Estimates, from a fitted model

ML-estimated Debye θ of CuInSe1.64S0.36 is 299 kelvin at RT.
ML-estimated Debye θ of Al4Ge2Y is 432 kelvin at RT.
ML-estimated Debye θ of YSi2Sb2 is 609 kelvin at RT.
ML-estimated Debye θ of Ir5O(PO4)6 (R-3) is 432 kelvin at RT.
ML-estimated Debye θ of ScSe2Sn is 149 kelvin at RT.
ML-estimated Debye θ of magnesium iridium palladium boride (Mg2Ir2Pd4B) is 308 kelvin at RT.
ML-estimated Debye θ of intermetallic TmAlCu is 345 kelvin at RT.
ML-estimated Debye θ of SrGeV2S0.1O7.9 is 375 kelvin at RT.
ML-estimated Debye θ of CaRu4P12 is 598 kelvin at RT.
ML-estimated Debye θ of cadmium tin europium arsenide (CdSn0.85Eu0.15As2) is 256 kelvin at RT.
ML-estimated Debye θ of TbSbPd2B2 is 304 kelvin at RT.